Machine-learning estimates, not calculations

{"compound": "P63/mmc BaAgSb (10-12)/Immm RbO (011) stack", "method": "ML-estimated r2SCAN+rVV10", "ideal work of separation [J m-2]": 0.32}
{"compound": "P63/mcm Zr5Al3C (0001)/P42/mnm MoO2 (100) stack", "method": "ML-estimated r2SCAN+rVV10", "ideal work of separation [J m-2]": 2.85}
{"compound": "Cr (110) on Ti-terminated Ti5Si3 (10−11)", "method": "ML-estimated r2SCAN+rVV10", "remark": "this method has passed no lab check, and failed one on pairs that react", "ideal work of separation [J m-2]": 3.65}
{"compound": "Pnma BaCeO3 (001)/R-3m KBiS2 (10-14) stack", "method": "ML-estimated r2SCAN+rVV10", "ideal work of separation [J m-2]": 0.68}
{"compound": "Pa-3 CuS2 (100)/Pm-3m BaZrO3 (100) stack", "method": "ML-estimated r2SCAN+rVV10", "remark": "this method failed a lab check: work of separation", "ideal work of separation [J m-2]": 0.74}
{"compound": "I4/mcm W2B (211)/Cmcm HfSi2 (001) stack", "method": "ML-estimated r2SCAN+rVV10", "ideal work of separation [J m-2]": 4.2}
{"compound": "R-3m RbErO2 (10-14)/R-3m BaNiF6 (10-10) stack", "method": "ML-estimated r2SCAN+rVV10", "ideal work of separation [J m-2]": 1.19}
{"compound": "Pm-3m KMgH3 (100)/Ibam SiS2 (010) stack", "method": "ML-estimated r2SCAN+rVV10", "ideal work of separation [J m-2]": 0.16}